Wherever a method is named below, the value is a machine-learned estimate of what it would give, not a calculation or measurement. Some random noise has been added.

The ML-predicted r²SCAN functional places the segregation energy per dopant atom for boron substituting for Si at the interface of TaMoN (relaxed from COD 1525430) on SiGe(110) (remark: an idealized interface) at -0.56 eV.
For Ti on Si's site next to interstitial Ni in 3C-SiC (F-43m), we find the ML-predicted HSE06 binding energy (positive if they attract) (between neutral defects) to be about 1.22 eV.
The binding energy (positive if they attract) (between neutral defects) that ML-predicted HSE06 assigns to a vacancy of Al next to Sb on Al's site in theta-Al2O3 (C2/m) is 7.4 eV.
What does ML-predicted HSE06 give for the complex binding energy for neutral pair from neutral constituents (energy cost of separating the pair) of a defect pair of the niobium interstitial and the nickel interstitial in silicon-I? 1.3 eV.
Evaluating the defect-pair binding energy (all species neutral, positive for attraction) for an adsorbed platinum atom captured by the V_W defect in 1L-WSe2 with ML-predicted HSE06 gives 4.38 eV.
